Values estimated by a neural network for real and hypothetical materials (not simulated directly):

ordered In2.5Ga0.5Bi [Pbam, #55] / ML-r2SCAN+rVV10 / intraband plasma frequency: 6.13 eV
hafnium nitride (100)/tantalum nitride (11-20) [P-62m] interface / ML-r2SCAN+rVV10 (remark: this method failed a lab check) / ideal work of separation (W_sep): 3.14 J/m2
amorphous Si56Mg32Fe12 oxide / ML-r2SCAN with HSE06's shift (remark: a learned potential made the glass; this method failed a lab check) / predicted Tauc optical gap: 4.79 eV
Mg6Sc2N [Fm-3m, #225] / ML-r2SCAN / intrinsic resistivity at 300 K: 19.1 uOhm cm